Values estimated by a neural network for known or invented materials (not calculations):

formula	space group	functional	effective mass of electrons [mₑ]
Cs2CdVBr6	Fm-3m	ML-r2SCAN+U+rVV10	0.30
MgGaAgHg4Te3Se4	Cm	ML-r2SCAN+rVV10	0.059
BaSi2As2	P42mc	ML-r2SCAN+rVV10	0.43
Ra3Hf2O7	I4/mmm	ML-r2SCAN meta-GGA	0.54
ScSb3O9	Cc	ML-r2SCAN meta-GGA	0.38
Sr16Ti15PoO48	R-3	ML-r2SCAN meta-GGA	1.43
RbNaCo2Ni4O8	P2/m	ML-r2SCAN+U	1.64
CsAgCdTe2	P-1	ML-r2SCAN+rVV10	0.218
H13C8SO	P-1	ML-r2SCAN meta-GGA	4.4
KNa3Tl4F16	Pmn21	ML-r2SCAN meta-GGA	0.63
Cu4SnP8	I41/a	ML-r2SCAN meta-GGA	0.35
BaHg2GeSeS3	P1	ML-r2SCAN+rVV10	0.43